Estimated by a model fitted to DFT

Within surrogate HSE, P on La's site next to Ta on La's site in hexagonal La2O3 (P-3m1) (remark: shallow levels aren't counted) is found to have a (2+/0) level relative to the valence band maximum of 4.14 eV.